Within ML-r2SCAN+rVV10 with HSE06 band edges, P63/mmc Ti3SiC2(0001) on P63mc CdSe(10-10) (remark: this method failed a lab check) is found to have an n-type barrier height of -0.2 eV.
Within ML-r2SCAN+rVV10 with HSE06 band edges, a V$_{2}$C(110)/Lu$_{2}$O$_{3}$(110) Schottky contact, coincidence cell 3 (remark: this method failed a lab check) is found to have an n-type barrier height of 1.2 eV.
Within ML-r2SCAN+rVV10 with HSE06 band edges, a Ti$_{2}$AlC(0001)/Cu$_{2}$CdGeS$_{4}$(010) Schottky contact (remark: this method failed a lab check) is found to have an n-type barrier height of 0.8 eV.
a LaMg(100)/WO$_{3}$(001) Schottky contact was studied in ML-r2SCAN+rVV10 with HSE06 band edges (remark: this method failed a lab check), where its n-type barrier height equals -1.0 eV.